Estimated by a model fitted to DFT

estimated HSE06 gives a single Hf atom replacing Ga and Mg on the Ga sublattice on neighbouring sites in wurtzite GaN in P63mc a reaction energy gain for Hf_Ga(+1) + Mg_Ga(-1) → Hf_Ga–Mg_Ga(0) of 0.54 eV.

ML-HSE06 gives the Hf vacancy as a nearest neighbour of an extra Cu atom between lattice sites in monoclinic HfO2 a binding energy associated with v_Hf(-1) + Cu_i(+2) → v_Hf–Cu_i(+1) of 2.9 eV.

ML-estimated HSE06 predicts that a complex of Cl in place of one C atom and Sn on the C site in diamond has a neutral-state association energy of 1.47 eV.

ML-predicted r2SCAN predicts that interstitial Si atoms carrying total charge 0 in litharge-type SnO has a long-range migration barrier of 0.92 eV.

ML-estimated HSE06 gives W on interstitial sites in charge state +2 in CdTe (zinc-blende) a diffusion barrier of 0.99 eV.

ML-estimated HSE06 predicts that carbon in place of one oxygen atom paired with a vacancy on the oxygen site in A-type La2O3 (remark: shallow levels aren't counted) has a transition level above valence band (+2/+1) of 2.86 eV.

surrogate HSE06 predicts that the nearest-neighbour pair of substitutional Pt on the Ge site and Li at an interstitial site in germanium has a binding energy of the 0 complex of 0.53 eV.

surrogate HSE06 predicts that Si on the Ga sublattice adjacent to Lu on the Ga sublattice in beta-Ga2O3 has a binding energy (positive if they attract) (Lu_Ga(0) + Si_Ga(+1) → Lu_Ga–Si_Ga(+1)) of 0.08 eV.

surrogate HSE06 predicts that the Cd_Mg-Li_Mg complex in MgO in Fm-3m has a charge-conserving binding energy for Cd_Mg(0) + Li_Mg(-1) → Cd_Mg–Li_Mg(-1) of 0.07 eV.

estimated HSE06 predicts that a nearest-neighbor pair of interstitial H and a Ge atom occupying a Si site in 4H-SiC has a charge-neutral pair binding energy of 0.01 eV.

ML-predicted r2SCAN gives vacancy-mediated Ni diffusion in GaAs in F-43m (zinc-blende, on Ga's site, paired with a vacancy of Ga, charge 0) a migration enthalpy of 2.27 eV.

ML-estimated HSE06 predicts that a complex of Cl replacing a Si atom and a H atom at an interstitial site in silicon has a binding energy for Cl_Si(0) + H_i(+1) → Cl_Si–H_i(+1) of 2.28 eV.

ML-estimated HSE06 gives a nearest-neighbor pair of Li at a Si site and Ag substituting for Si in Si2N2O in Cmc21 a binding energy of the neutral pair of 1.89 eV.

estimated HSE06 predicts that substitutional carbon on the oxygen sublattice beside silver replacing an indium atom in bixbyite In2O3 has a binding energy for E_F pinned at the host's own trapped hole's level of 1.58 eV.

estimated HSE06 predicts that a single F interstitial in the first coordination shell of Cl occupying one O site in alpha-Al2O3 in R-3c has a binding energy (positive if they attract) (between neutral defects) of 7.3 eV.

estimated HSE06 predicts that the Be_In-Lu_Zn pair in InGaZnO4 in P2/m (an ordered alloy) (remark: shallow levels aren't counted) has a thermodynamic charge transition level (+1/0) from the valence band of 0.52 eV.

estimated HSE06 gives the nearest-neighbour pair of the Se-on-N substitution and Si occupying one N site in wurtzite AlN a binding energy (positive if they attract) (between neutral defects) of 3.44 eV.

estimated HSE06 predicts that an extra K atom between lattice sites and the H interstitial on neighbouring sites in cubic BN has a binding energy (positive if they attract) (Fermi level at the valence band's top) of -0.08 eV.

ML-estimated HSE06 gives Ga on the Mo sublattice next to a single Mg atom replacing Mo in 2H-MoS2 in P63/mmc (remark: shallow levels aren't counted) a transition level above valence band (-1/-2) of 0.54 eV.

ML-HSE06 gives the Te-on-O substitution paired with the C_O substitutional defect at nearest-neighbour distance in rutile SnO2 in P42/mnm (remark: shallow levels aren't counted) a E(+6/+4) − E_VBM of 0.98 eV.

ML-HSE06 predicts that the nearest-neighbour configuration of the I_O substitutional defect and the Zn_Sc substitutional defect in bixbyite Sc2O3 has a binding energy evaluated at the conduction band's bottom of 1.22 eV.

surrogate r2SCAN predicts that Si in interstitial configuration carrying total charge +4 in ZnS (zinc-blende) has a migration energy of 2.08 eV.

estimated HSE06 gives the nearest-neighbour configuration of Mo substituting for B and one Si atom in place of a host As atom in cubic BAs in F-43m (remark: shallow levels aren't counted) a transition level for +2/+1 relative to the VBM of 0.66 eV.

estimated HSE06 predicts that the nearest-neighbour pair of the V_Si defect and Sn occupying one Si site in α-quartz SiO2 has a binding energy for Sn_Si(0) + v_Si(-2) → Sn_Si–v_Si(-2) of 1.91 eV.

estimated HSE06 predicts that mobile interstitial Zn in charge state +2 in β-Si3N4 has a diffusion barrier of 0.07 eV.

estimated HSE06 predicts that Ge on Zr's site next to interstitial Cr in monoclinic ZrO2 in P21/c (remark: shallow levels aren't counted) has a depth of the +4/+3 level below the CBM of 5.03 eV.

estimated HSE06 predicts that a nearest-neighbor pair of a missing O atom and W in place of one Ti atom in anatase TiO2 (remark: shallow levels aren't counted) has a transition level for +3/+2 relative to the VBM of 3.27 eV.

surrogate HSE06 gives a vacancy left by a missing Ge atom in the first coordination shell of Na at an interstitial site in zinc-blende SiGe (an ordered alloy) (remark: shallow levels aren't counted) a location of ε(-1/-2) above the valence band edge of 0.76 eV.

ML-predicted HSE06 gives one B atom in place of a host Hf atom adjacent to one La atom in place of a host Zr atom in Hf0.5Zr0.5O2 in hafnia's polar orthorhombic form, with Hf and Zr in alternate (001) planes a charge-neutral pair binding energy of 1.69 eV.

ML-predicted HSE06 predicts that Nb on Zn's site next to Sn on Zn's site in zinc-blende ZnSe has a charge-conserving binding energy for Nb_Zn(+1) + Sn_Zn(+2) → Nb_Zn–Sn_Zn(+3) of -0.51 eV.

surrogate HSE06 gives Si occupying one O site as a nearest neighbour of a single Ba atom replacing Zn in wurtzite ZnO (remark: shallow levels aren't counted) a transition level for +2/+1 relative to the VBM of 1.25 eV.

ML-predicted HSE06 predicts that the nearest-neighbour pair of La substituting for In and one Si atom in place of a host Ga atom in CuAu-I ordered InGaAs2 (an ordered alloy) has a binding energy (positive if they attract) (Fermi level at the conduction band's bottom) of 0.05 eV.